Estimated by a model fitted to DFT

Task: estimate the ML-r2SCAN+rVV10 result for orthorhombic ScGe(001) on an orthorhombic Ti$_{9}$Se$_{2}$(010) substrate.
Answer: ideal work of separation (W$_{sep}$) 1.82 J/m²

Task: estimate the ML-r2SCAN+rVV10 result for the Ta(110)/TaSi$_{2}$(11$\bar{2}$1) interface (remark: this method has passed no lab check, and failed one on pairs that react).
Answer: separation work 4.47 J/m²

Q: What does ML-r2SCAN+rVV10 give for orthorhombic Ni$_{3}$B(001) on a hexagonal Zr(10$\bar{1}$0) substrate?
A: The ideal work of separation (W$_{sep}$) is 5.7 J/m².

Task: estimate the ML-r2SCAN+rVV10 result for orthorhombic Y$_{3}$TaO$_{7}$(010) on an orthorhombic Rb$_{2}$S$_{3}$(010) substrate.
Answer: ideal work of separation (W$_{sep}$) 1.02 J/m²

Task: estimate the ML-r2SCAN+rVV10 result for trigonal NiTe$_{2}$(0001) on a cubic Na$_{2}$S(111) substrate (remark: this method failed a lab check: work of separation).
Answer: ideal work of separation (W$_{sep}$) 0.31 J/m²

Q: What does ML-r2SCAN+rVV10 give for hexagonal Hf$_{5}$Ge$_{3}$(10$\bar{1}$0) on an orthorhombic RuSb$_{2}$(110) substrate (remark: this method failed a lab check: work of separation)?
A: The ideal work of separation (W$_{sep}$) is 2.67 J/m².

Task: estimate the ML-r2SCAN+rVV10 result for trigonal SrMg$_{2}$As$_{2}$(0001) on a rhombohedral RbPrSe$_{2}$(0001) substrate.
Answer: ideal work of separation (W$_{sep}$) 0.38 J/m²

Q: What does ML-r2SCAN+rVV10 give for tetragonal PaAs$_{2}$(001) on an orthorhombic ScGe$_{2}$(021) substrate?
A: The ideal work of separation (W$_{sep}$) is 1.4 J/m².